Machine-learning estimates, not calculations

GaAs (#216), cadmium hopping between interstitial positions, zinc-blende, +2 charge state by surrogate DFT (r2SCAN) -> migration barrier 0.52 eV